Task: estimate the ML-r²SCAN result for dysprosium diselenide in C2/m.
Answer: compression modulus 53 GPa

Q: What does ML-r2SCAN+rVV10 give for B₁₂H₁₈ in P6₃/mmc?
A: The conduction-band effective mass is 1.0 m_0.

Q: What does ML-r2SCAN+rVV10 with HSE06 band edges give for RuO₂ (110)/1L-SnSe (remark: this method failed a lab check)?
A: The Schottky barrier Φn is 1.0 eV.

Task: estimate the ML-r2SCAN+rVV10 result for (Nb₂O₅)₀.₃₇₉(SiO₂)₀.₅₆₆(WO₃)₀.₀₅₅ glass (remark: a learned potential made the glass).
Answer: density 3.4 g/cm3

Q: What does ML-r2SCAN+rVV10 with HSE06 band edges give for the Pb (001)/GaPO₄ (01−12) interface?
A: The Schottky barrier Φn is 2.3 eV.

Task: estimate the ML-r²SCAN result for a Nb₃Au electrode on a-Al₂O₃ (remark: a learned potential made the glass; this method failed a lab check).
Answer: effective gate work function φm,eff 4.1 eV

Task: estimate the ML-HSE06 + spin-orbit coupling result for GaSb/AlP on InP(001) (remark: this method failed a lab check).
Answer: valence band offset of GaSb with respect to AlP 1.5 eV

Q: What does ML-r2SCAN+rVV10 give for (GeO₂)₀.₅₉(WO₃)₀.₃₁(TeO₂)₀.₁ glass (remark: a learned potential made the glass)?
A: The density is 4.6 g/cm3.

Task: estimate the ML-r2SCAN+U and HSE06 result for SrTl3Fe4Si2C3O18 in P-1.
Answer: electronic dielectric constant 3.6

Q: What does ML-r²SCAN give for a SnNi₆Ge(10-13) slab in P6₃/mmc?
A: The surface energy γ is 1.8 J/m².

Task: estimate the ML-HSE06 + spin-orbit coupling result for the GaAs/Ga₀.₃₇₅In₀.₆₂₅As heterojunction on a (001) AlP substrate (remark: this method failed a lab check).
Answer: conduction band offset of In₀.₆₂₅Ga₀.₃₇₅As with respect to GaAs -0.6 eV

Q: What does ML-r²SCAN give for Tc₄As₃ in Pnma?
A: The ΔEf is -0.1 eV atom⁻¹.